Rough figures, taken from calculations and perturbed at random

When N_O–N_O in monoclinic ordered Hf0.5Zr0.5O2 (Pc) (atomically ordered alloy) is calculated with approximate HSE06 hybrid DFT (remark: N_O–N_O(+4) may not be converged; the host may rearrange around N_O(+7); N_O(+7) may not be converged), the E_bind (positive if bound) for Fermi level at the host's own trapped hole's level is -3.56 eV.